Estimated by a model fitted to DFT

Fd-3m NdMg2(100) on Fm-3m TbAs(100)
functional: ML-estimated r2SCAN+rVV10
separation work: 1.92 J/m^2

hexagonal NiAs (10-10)/rhombohedral KPrO2 (10-14) interface
functional: ML-estimated r2SCAN+rVV10
remark: this method failed a lab check: work of separation
separation work: 0.67 J/m^2

cubic ScPd3 (111)/cubic Rb2O (111) interface
functional: ML-estimated r2SCAN+rVV10
remark: this method failed a lab check: work of separation
separation work: 0.65 J/m^2

Fe2P-type Pd2Si (11-21)/tetragonal Ta5Si3 (101) interface
functional: ML-estimated r2SCAN+rVV10
separation work: 3.82 J/m^2

orthorhombic antiperovskite Ba3GeO (010)/orthorhombic AlGaN2 (100) [wurtzite (11-20)] interface
functional: ML-estimated r2SCAN+rVV10
separation work: 1.26 J/m^2

β-Co (100)/tetragonal NbP (103) interface
functional: ML-estimated r2SCAN+rVV10
separation work: 3.72 J/m^2

tetragonal Mn2Au (103)/trigonal Mg3Sb2 (10-11) interface
functional: ML-estimated r2SCAN+rVV10
remark: this method failed a lab check: work of separation
separation work: 1.37 J/m^2

hexagonal MoP (10-11)/tetragonal Zr2Si (211) interface
functional: ML-estimated r2SCAN+rVV10
separation work: 3.65 J/m^2

body-centered cubic Nb (110)/B2 NdCd (111) interface
functional: ML-estimated r2SCAN+rVV10
separation work: 2.69 J/m^2

Fm-3m Cu(100) on P21/c Pd7Se2(10-1)
functional: ML-estimated r2SCAN+rVV10
separation work: 2.99 J/m^2

Pmmn Cu3Sn(021) on R-3m KPrO2(0001)
functional: ML-estimated r2SCAN+rVV10
remark: this method failed a lab check: work of separation
separation work: 0.5 J/m^2

Nb (110)/W2B (101) (CuAl2 structure) interface
functional: ML-estimated r2SCAN+rVV10
remark: this method has passed no lab check, and failed one on pairs that react
ideal work of separation (W_sep): 5.41 J/m^2